Q: What does ML-r2SCAN and r2SCAN+rVV10 give for C2H6KN4O4P in Fdd2, No. 43?
A: The static dielectric constant ε0 is 4.9.

Task: estimate the ML-r2SCAN+U result for Sr3CeIrO6 in C2/c, No. 15.
Answer: estimated E_gap 0.8 eV